Machine-learning estimates for possibly hypothetical materials

formula; symmetry; functional; cohesive energy with spin-orbit coupling [eV/atom]
Cs3LaSc2Te6; C2/m; ML-r2SCAN+rVV10; 3.9
SrGeBi4; C2/m, #12; ML-r2SCAN+rVV10; 2.5
MgIn3Au4; Cmcm, #63; ML-DFT (r2SCAN); 3.2
Mg5Ni2Ge; I4/mmm, #139; ML-DFT (r2SCAN); 2.8
GeBiP3; R-3, #148; ML-r2SCAN+rVV10; 3.3
Ti2Ca3; R-3m; ML-DFT (r2SCAN); 3.0
Au5InSi; P4/mmm; ML-DFT (r2SCAN); 3.6
YSc3Co3Si8; R-3m, #166; ML-DFT (r2SCAN); 5.1
CsCa6Cd3Br21; P2/m, #10; ML-r2SCAN+rVV10; 3.2
Ce4DyLu6ScTe12; P4/mmm; ML-r2SCAN+rVV10; 4.7
Sc8Ga2Sn; C2/m, #12; ML-DFT (r2SCAN); 4.1
MgIr2Zn3Sn2; P3m1, #156; ML-DFT (r2SCAN); 3.4
Ca3IrZn3; C2/m, #12; ML-DFT (r2SCAN); 2.8
Ho3IrBi2; Immm, #71; ML-r2SCAN+rVV10; 4.9
Ca4Zn3F14; P-62m, #189; ML-DFT (r2SCAN); 4.7
Sr3TeSe2; Immm, #71; ML-r2SCAN+rVV10; 4.5
Rb5KTe3; C2/c, #15; ML-r2SCAN+rVV10; 2.5
SrAsTeO6; P312; ML-DFT (r2SCAN); 4.3
Ni6Sb2P; P-62m, #189; ML-DFT (r2SCAN); 4.2
SrZr12Nb5Au3Se32; P2/m, #10; ML-DFT (r2SCAN); 4.9
Ti3Au2ZnGa6; P4/mmm; ML-DFT (r2SCAN); 3.7
Ag2ZnSiSe4; Cc, #9; ML-r2SCAN+rVV10; 3.3
TlCeMnCl6; P312; ML-r2SCAN+rVV10; 3.8
Mn2Pt8Ga; C2/m; ML-DFT (r2SCAN); 5.0
MoIr4Ga3; P4/mmm; ML-DFT (r2SCAN); 5.3
LaY2P3; Immm, #71; ML-r2SCAN+rVV10; 5.8
LaZn6Fe3O4; R-3; ML-DFT (r2SCAN); 3.7
Cs4K2PbI8; P-1, #2; ML-r2SCAN+rVV10; 2.6
Ga21Sn21Pd10W; Pm, #6; ML-DFT (r2SCAN); 3.4
Na3Hg2IrO6; C2/m, #12; ML-DFT (r2SCAN); 3.3
Fe3Mn2Pt; P4/mmm; ML-DFT (r2SCAN); 4.3
Zr2CoNi; P4/mmm, #123; ML-DFT (r2SCAN); 5.4